# A fitted model's guesses for possibly hypothetical materials (not calculations)

At the ML-r²SCAN level, B3O3W4Y17Zn3 [I4/mmm, #139] shows a crystal binding energy relative to isolated atoms of 5.16 eV/atom. At the ML-r²SCAN level, Hf5TiIn2Se2 [I4/mmm] shows a crystal binding energy relative to isolated atoms of 5.25 eV/atom. According to ML-r²SCAN, PdCo3 [Pm-3m] has a crystal binding energy relative to isolated atoms of 4.49 eV/atom. According to ML-r²SCAN, La3O8VZn [Cmcm, #63] has a crystal binding energy relative to isolated atoms of 6.35 eV/atom. According to ML-r2SCAN+rVV10, At4Ba9I2O6 [C2/m, #12] has a crystal binding energy relative to isolated atoms of 4.74 eV/atom. According to ML-r²SCAN, Rb2UZrO6 [Fm-3m] has a crystal binding energy relative to isolated atoms of 6.09 eV/atom. At the ML-r²SCAN level, Ca2O9SrTe3 [P2_1, #4] shows a crystal binding energy relative to isolated atoms of 4.65 eV/atom. At the ML-r2SCAN+rVV10 level, Ca7Mg28SeTe36 [R3, #146] shows a crystal binding energy relative to isolated atoms of 3.38 eV/atom. At the ML-r2SCAN+rVV10 level, AlLaS4Sr [P2_1/m, #11] shows a crystal binding energy relative to isolated atoms of 5.25 eV/atom. According to ML-r2SCAN+rVV10, LaNi2Y [R3m, #160] has a crystal binding energy relative to isolated atoms of 4.86 eV/atom. At the ML-r²SCAN level, Y9Ti3Te2 [P-3m1] shows a crystal binding energy relative to isolated atoms of 4.30 eV/atom. According to ML-r²SCAN, AlAuInO5 [P2_1, #4] has a crystal binding energy relative to isolated atoms of 4.58 eV/atom. According to ML-r²SCAN, AlIr5Mn2 [Immm, #71] has a crystal binding energy relative to isolated atoms of 6.11 eV/atom. According to ML-r²SCAN, La3Sr4Zn [P4/mmm, #123] has a crystal binding energy relative to isolated atoms of 2.52 eV/atom. At the ML-r²SCAN level, La2NaO12Rh4Sn [Pm, #6] shows a crystal binding energy relative to isolated atoms of 5.28 eV/atom. According to ML-r²SCAN, Cr2Rh2Ga [R-3m] has a crystal binding energy relative to isolated atoms of 4.47 eV/atom.